ML estimates (not first-principles results):

We ran ML-r²SCAN on Sr₂CaAg₂P₂ in P2₁/m, #11 and found that its electron-phonon resistivity at 300 K is 68 μΩ-cm.
We ran ML-r²SCAN+rVV10 on Bi₂CrO₆ in Fmm2, #42 and found that its formation energy per atom is -1.58 eV per atom.